Machine-learning estimates, not calculations

1. m-HfO2, (Co_i–N_i) defect complex: estimated hybrid DFT (HSE06) binding energy of the complex for Co_i⁺¹ + N_i⁻³ ⇌ (Co_i–N_i)⁻² (positive if bound) 1.35 eV